# Predictions of a model fitted to DFT for materials that may not exist

| crystal | method | interface energy [J/m^2] |
|---|---|---|
| LuB₂ contact on InAlAs₂(001) | ML-r²SCAN | 0.8 |
| Nb3Ga on GaAs(001) | ML-r²SCAN | 0.5 |
| PtCoO₂ contact on AlGaSb₂(001) | ML-r²SCAN | -3.6 |
| HfSi contact on In₂AsP(001) | ML-r²SCAN | 0.6 |
| PdIn on CdS(0001) | ML-r²SCAN | 0.6 |
| Eu contact on c-BN(001) | ML-r²SCAN | 2.3 |
| TiAl on β-Ga2O3(-201) | ML-r²SCAN | -3.3 |
| IrTe₂ contact on 3C-SiC(110) | ML-r²SCAN | 1.9 |
| VSb₂ contact on Ge(111) | ML-r²SCAN | 0.8 |
| NbC on InAs(001) | ML-r²SCAN | 1.0 |
| La₂Sn₅ contact on GaN(0001) | ML-r²SCAN | 0.9 |
| NbPd₃ contact on N-terminated diamond(110) | ML-r²SCAN | 5.1 |
| Zr₃Si₂ contact on CdS(000-1) | ML-r²SCAN | -0.8 |
| Ta₃Sn contact on Ge(111) | ML-r²SCAN | 0.7 |
| RhGe contact on Si(111), with S segregation | ML-r²SCAN | 0.1 |
| Co₂Si contact on diamond(100) | ML-r²SCAN | 4.1 |